# Predictions of a model fitted to DFT for real and hypothetical materials (not calculations)

ML-r²SCAN predicts that La2Pa3In4Ag4Au3 (C2/m, #12) has an interband ε2 at 0.5 eV of 66.

ML-r²SCAN predicts that Ba3Ni2Ge3 (P-31m, #162) has an interband ε2 at 0.5 eV of 38.0.

ML-r²SCAN predicts that Zr2Zn6Ga (P-3m1, #164) has an interband ε2 at 0.5 eV of 67.

ML-r²SCAN predicts that ScNiRh4Zn2 (P4/mmm, #123) has an interband ε2 at 0.5 eV of 49.

ML-r²SCAN predicts that Yb6SiTe2 (P-62m, #189) has an interband ε2 at 0.5 eV of 33.7.

ML-r²SCAN predicts that Sr3Ni2Ge4 (C2/m, #12) has an interband ε2 at 0.5 eV of 29.3.

ML-r²SCAN predicts that Pd4In3Mg (P4/mmm, #123) has an interband ε2 at 0.5 eV of 28.5.

ML-r²SCAN gives ordered Hf1.5Zr0.5In (P4/mmm, #123) an interband ε2 at 0.5 eV of 56.

ML-r²SCAN predicts that ordered LaSb0.25P0.75 (Cmmm, #65) has an interband ε2 at 0.5 eV of 11.7.

ML-r²SCAN gives Sr2AuGa3 (Pmm2, #25) an interband ε2 at 0.5 eV of 35.3.

ML-r²SCAN gives Zn6As3Ir8Os16 (P212121) an interband ε2 at 0.5 eV of 77.

ML-r²SCAN predicts that Sr18Sc4Zn9FePt3 (R3m, #160) has an interband ε2 at 0.5 eV of 71.

ML-r²SCAN predicts that MgZnSiBi4As (I-42d, #122) has an interband ε2 at 0.5 eV of 15.1.

ML-r²SCAN predicts that Hf2TaN (R-3m) has an interband ε2 at 0.5 eV of 42.9.

ML-r²SCAN gives TiAuBi5 (P4/mmm, #123) an interband ε2 at 0.5 eV of 83.

ML-r²SCAN predicts that AgZr6Zn2 (C2/m, #12) has an interband ε2 at 0.5 eV of 74.

ML-r²SCAN predicts that Hf6Sc6In5Pd28 (Pmmm, #47) has an interband ε2 at 0.5 eV of 57.

ML-r²SCAN gives Ca4LuP (P4/mcc, #124) an interband ε2 at 0.5 eV of 44.3.

ML-r²SCAN predicts that MgZr2Rh (P4mm, #99) has an interband ε2 at 0.5 eV of 53.

ML-r²SCAN predicts that Mg4MnAu3 (P4/mmm, #123) has an interband ε2 at 0.5 eV of 81.

ML-r²SCAN predicts that Mg5PdCu6 (Immm, #71) has an interband ε2 at 0.5 eV of 112.

ML-r²SCAN gives Ti4MnC5 (I4/m, #87) an interband ε2 at 0.5 eV of 39.7.

ML-r²SCAN predicts that MgV6Zn3W2C2 (P4/mmm, #123) has an interband ε2 at 0.5 eV of 48.

ML-r²SCAN predicts that Zr2RhIr (P4/mmm, #123) has an interband ε2 at 0.5 eV of 55.